Machine-learning estimates, not calculations

ML-estimated r2SCAN run on TiO2 (I41/amd), interstitial F diffusion, anatase, charge -1 finished: energy barrier for diffusion (excluding formation) = 0.53 eV
estimated r2SCAN run on GeO2 (P3121), Al(i) in charge state -1, α-quartz finished: kinetic barrier to long-range diffusion = 1.84 eV